Surrogate-model predictions

formula; theory; remark; work of separation [J/m²]
R32 Ni3Se2(10-11) on P6/mmm YSi2(10-11); estimated r2SCAN+rVV10; -; 1.29
InGaP2(001) [zincblende (100)] on top of BaHfN2(001); estimated r2SCAN+rVV10; -; 1.39
cubic GeTe(100) on top of RuAs2(101); estimated r2SCAN+rVV10; -; 1.67
Ni2B(101) on top of NbSi2(10-10); estimated r2SCAN+rVV10; -; 4.7
Pnma PtSi(100) on P63/mmc Os(0001); estimated r2SCAN+rVV10; -; 4.06
Pnma HfSi(210) on P42/mnm MoO2(100); estimated r2SCAN+rVV10; -; 1.91
Mo3Te4(01-12) on top of TiGa3(101); estimated r2SCAN+rVV10; -; 1.42
Zr2N2S(0001) on top of NaRhO2(10-14); estimated r2SCAN+rVV10; -; 1.73
NdGa2(10-12) on top of Mg3NF3(100); estimated r2SCAN+rVV10; this method failed a lab check: work of separation; 1.21
Fe(110) on VC(001) (rock salt structure); estimated r2SCAN+rVV10; this method has passed no lab check, and failed one on pairs that react; 3.73
RuO2(110) on top of Th(111); estimated r2SCAN+rVV10; -; 5.23
Sn(100) on top of InF3(01-12); estimated r2SCAN+rVV10; this method failed a lab check: work of separation; 0.72
PrPt2(100) on top of Ni2Ge(001); estimated r2SCAN+rVV10; -; 3.39
TmAu(110) on top of GeAsSe(001); estimated r2SCAN+rVV10; this method failed a lab check: work of separation; 1.49
TiSe2(0001) on top of LaSeF(10-12); estimated r2SCAN+rVV10; this method failed a lab check: work of separation; 0.48
V3Si(111) on top of body-centered cubic W(110); estimated r2SCAN+rVV10; -; 5.04
Ge(110) on top of RbF(100); estimated r2SCAN+rVV10; -; 0.25
Pt3Sn(111) on HfO2(101) (tetragonal zirconia structure); estimated r2SCAN+rVV10; this method failed a lab check: a work of adhesion's change between two substrates; 0.94
Pt3Ge(211) on top of tetragonal GeO2(100); estimated r2SCAN+rVV10; this method failed a lab check: work of separation; 0.8
Cr3Si(100) on top of TaIr3(100); estimated r2SCAN+rVV10; -; 5.23
La(001)–Sr-ended SrZrO3(010) interface; estimated r2SCAN+rVV10; this method failed a lab check: a work of adhesion's change between two substrates; 1.18
Pm-3n Nb3Pt(110) on I-4 Ti3Ge(110); estimated r2SCAN+rVV10; -; 3.92
Zr(0001)–ε-TaN-structured TaN(11−20) interface; estimated r2SCAN+rVV10; this method has passed no lab check, and failed one on pairs that react; 4.12
WSi2(101) on top of Ni3N(11-21); estimated r2SCAN+rVV10; -; 3.84
TmAu(100) on top of TiO2(112) [I41/amd]; estimated r2SCAN+rVV10; this method failed a lab check: work of separation; 2.45
P63/mmc NbSe2(0001) on Cmce Ga(111); estimated r2SCAN+rVV10; -; 1.06
NbGa3(112) on top of TiRe(110); estimated r2SCAN+rVV10; -; 4.51
CoPt(100) on top of Mo2B(001); estimated r2SCAN+rVV10; -; 4.99
MgI2(0001) on top of Li3P(10-10); estimated r2SCAN+rVV10; -; 0.17
HfH2(101) on top of NiSi(111); estimated r2SCAN+rVV10; -; 3.07
Mo3Si(110) on top of MnF2(100); estimated r2SCAN+rVV10; this method failed a lab check: work of separation; 1.57
TaN(11-20) [P-6m2] on top of Cs(111); estimated r2SCAN+rVV10; -; 0.82